MgCs2ZnSe4 (I-4)
functional: ML-HSE
real part of the refractive index: 2.09

Cd1 Mg3 Na4 P4 (P31c)
functional: ML-r²SCAN
real part of the refractive index: 2.60